Machine-learning estimates, not calculations

P4/nmm LaSF(001) on Fm-3m CaSe(100) by ML-predicted r²SCAN+rVV10 => ideal work of separation (W_sep) 1.25 J/m²
TeO3 (0001) (R-3c) on AlF3 (10-11) (R-3c) by ML-predicted r²SCAN+rVV10 => ideal work of separation (W_sep) 1.27 J/m²
Os (0001)/CaSnO3 (001) by ML-predicted r²SCAN+rVV10 (remark: this method failed a lab check: a work of adhesion's change between two substrates) => separation work 2.07 J/m²
PdAs2 (110) (Pa-3) on CdSe (110) (F-43m) by ML-predicted r²SCAN+rVV10 (remark: this method failed a lab check: work of separation) => ideal work of separation (W_sep) 0.92 J/m²
SrMg2Sb2 (0001) (P-3m1) on AlF3 (0001) (R-3c) by ML-predicted r²SCAN+rVV10 => ideal work of separation (W_sep) 1.03 J/m²
Pm-3m NbIr3(100) on P6/mmm YCu5(10-10) by ML-predicted r²SCAN+rVV10 => ideal work of separation (W_sep) 4.35 J/m²
YAg (110) (Pm-3m) on Nb5Ge3 (110) (I4/mcm) by ML-predicted r²SCAN+rVV10 => ideal work of separation (W_sep) 2.84 J/m²
NiSb2 (101) (Pnnm) on AgLaOS (001) (P4/nmm) by ML-predicted r²SCAN+rVV10 (remark: this method failed a lab check: work of separation) => ideal work of separation (W_sep) 1.24 J/m²